# Approximate values from a learned model (not first-principles results)

crystal & method & remark & mass density [g/cm^3] \\
\hline
melt-quenched amorphous (SiO2)0.8(Bi2O3)0.081(TiO2)0.119 & ML-r2SCAN+rVV10 & a learned potential made the glass & 3.26 \\
melt-quenched amorphous (SiO2)0.773(Y2O3)0.141(B2O3)0.086 & ML-r2SCAN+rVV10 & a learned potential made the glass & 2.97 \\
melt-quenched amorphous As30Sb16Se54 & ML-r2SCAN+rVV10 & a learned potential made the glass & 4.76 \\
melt-quenched amorphous Si0.66Al0.34O0.732N0.732 & ML-r2SCAN+rVV10 & a learned potential made the glass & 2.90 \\